Estimates, from a fitted model

For each compound: ML-estimated volume per atom [Å³]; ML-estimated formation enthalpy [eV/atom]
YbPu$_{4}$Co$_{4}$Ir$_{5}$, 16.79, -0.48
Th3Al4Si6, 20.4, -0.49
Li2U2Cr0.6W2.4O23, 16.73, -1.90
Yb5Y2.96Th0.04O12 (Ia-3d), 14.28, -3.86
U0.03Zr0.97S2 (P-3m1), 22.6, -1.78
ThZn$_{4}$Ni, 16.85, -0.37
MnUH$_{5}$O$_{11}$F, 12.37, -1.40
UP2O8, 14.71, -2.75
Li$_{2}$ZrUO$_{6}$, 11.90, -3.16
Th0.6Zr0.4Te6Cl6, 31.8, -0.93
Na$_{3}$U$_{7}$As$_{5}$O$_{35}$, 15.28, -2.56
UGePbO6 (P21/c), 15.32, -2.40
PuGe, 23.1, -0.74
USePb$_{2}$O$_{8}$, 15.76, -1.87
Th2KSi2O12, 15.63, -2.90
CsGaUTe$_{5}$, 36.3, -0.88
Cu$_{3}$U$_{2}$Ag$_{3}$S$_{7}$, 20.3, -0.86
ThTlF$_{5}$, 16.40, -3.61
PuSeS$_{5}$, 24.1, -0.76
Pa$_{0.3}$Ba$_{0.7}$As$_{2}$, 27.0, -0.95
UCr$_{8}$O$_{17}$, 10.16, -2.43
Th$_{3}$CN, 20.8, -1.00
Cs$_{9}$U$_{2}$SiHO$_{13}$, 21.9, -2.49